Surrogate-model predictions

crystal & space group & system & method & migration barrier [eV] \\
\hline
ZrO$_{2}$ & P2$_{1}$/c & migration of the I interstitial, monoclinic, singly negative & ML-estimated HSE & 1.7 \\
SiC & F-43m & Mn migration by the interstitial mechanism, 3C, charge 0 & ML-predicted r²SCAN & 1.93 \\
ZnSe & - & migration of the Ni interstitial, doubly positive & ML-estimated r²SCAN & 0.51 \\